Estimated by a model fitted to DFT

crystal & method & remark & ideal work of separation [J m-2] \\
\hline
CuPd(110) on LaGaO3(010) (orthorhombic perovskite structure) & ML-predicted r2SCAN+rVV10 & this method failed a lab check: a work of adhesion's change between two substrates & 1.9 \\